Q: What does ML-r2SCAN+rVV10 give for Rb2PuNpSe4 (P2/m, monoclinic)?
A: The net magnetization is 1.077 μ_B/atom.

Q: What does ML-DFT (r2SCAN) give for TiZrNi2 (Amm2, orthorhombic)?
A: The net magnetization is 0.000 μ_B/atom.

Task: estimate the ML-DFT (r2SCAN) result for Zr4PdGe3 (Pmm2, orthorhombic).
Answer: net magnetization 0.000 μ_B/atom

Task: estimate the ML-hybrid DFT (HSE06) result for Pd4CuS3 (Pm-3m, cubic).
Answer: net magnetization 0.000 μ_B/atom

Q: What does ML-DFT (r2SCAN) give for Mg6Ti10Mn3BeN20 (P-3m1, trigonal)?
A: The net magnetization is 0.001 μ_B/atom.

Q: What does ML-r2SCAN+rVV10 give for La2ZnS4 (Fd-3m, cubic)?
A: The net magnetization is 0.000 μ_B/atom.

Q: What does ML-DFT (r2SCAN) give for BaLa3Al2Nb2O12 (R-3, rhombohedral)?
A: The net magnetization is 0.000 μ_B/atom.

Task: estimate the ML-vdW-DF-cx result for YMgCr3Ag3Se8 (I4/mmm, tetragonal).
Answer: net magnetization 0.578 μ_B/atom